# Values estimated by a neural network for materials that may not exist

Calculations on the CoSi(110) (FeSi type)/Au(001) interface with ML-r2SCAN+rVV10 (remark: this method failed a lab check) yield a work of separation of 2.51 J/m².